Output of a DFT surrogate (not calculations)

CaAu2GeS4 (I222) was studied in ML-r2SCAN+rVV10, where its estimated energy band gap equals 1.3 eV.

A (010)-oriented surface of UNiCa₂O₆ (P2₁/c) (from the bulk band edges) was studied in ML-r2SCAN+U, where its valence band maximum below the vacuum level equals 6.2 eV.

Within ML-r2SCAN on a learned potential's paths, O vacancy hopping in Nb₅Ra₂O₉ (P4/mmm) (path: the easiest) is found to have a diffusion barrier of 1.6 eV.

Within ML-r2SCAN+rVV10, Ga(010) on CaCO3(10−14) (calcite structure) (remark: this method failed a lab check) is found to have a work of separation (WoS) of 0.4 J m⁻².

Within ML-DFT (r2SCAN), a (010)-oriented surface of NiFeU (Imma) is found to have a workfunction of 3.7 eV.

Within ML-r2SCAN+U, MnGe₂F₆ (P2₁/c) (remark: without LO-TO splitting) is found to have a highest optical phonon frequency at Γ of 552 cm⁻¹.

Sn₃Ag₃Co₆Ga₁₆ (Immm) was studied in ML-DFT (r2SCAN), where its ħω_p equals 3.0 eV.

Within ML-DFT (r2SCAN), a (103)-oriented surface of Si₂CO₆ (I4₁/amd) (from the bulk band edges) is found to have a valence band maximum below the vacuum level of 8.7 eV.